# Machine-learning estimates for known or invented materials (not simulated directly)

ML-r²SCAN gives a solid solution of scandium in molybdenum at a temperature of 650 K a free energy of grain boundary segregation of -0.51 eV.
ML-r2SCAN, quasi-harmonic to first order gives terbium dodecaboride in No. 225 a mean linear thermal expansion coefficient at 300 K from r2SCAN of 4.1 ppm/K.
ML-r²SCAN predicts that RbKTl2O2 in No. 8 (T/K = 300) has a κ_lat without phonon-isotope scattering of 1.16 W m-1 K-1.
ML-r2SCAN+rVV10 gives the Ba(110)/In2O3(0001) (corundum structure) interface (remark: this method failed a lab check) a work of separation of 2.44 J/m².